{"compound": "La4In2Se", "space_group": "I4/mmm", "system": "(103) surface", "method": "ML-r2SCAN+rVV10", "surface energy [J/m^2]": 0.90}